Formula; Space group; Case; Method; Remark; Result
CaBiAuCSe2O3; P21/m; N on O's site; ML-DFT-HSE06; further charges may be stable; (-1/0) CTL above the VBM 0.16 eV
Y3Mg3ScS9; C2; -; ML-DFT-r2SCAN; -; isotopically pure average lattice thermal conductivity at 300 K (r2SCAN, BTE) 3.4 W/mK
NaCaN; Pnma, No. 62; -; ML-DFT-r2SCAN; -; isotopically pure average lattice thermal conductivity at 300 K (r2SCAN, BTE) 5.7 W/mK
O24H12Cl4N2; P-1, No. 2; -; ML-r2SCAN+rVV10; -; electron band mass 14.5 mₑ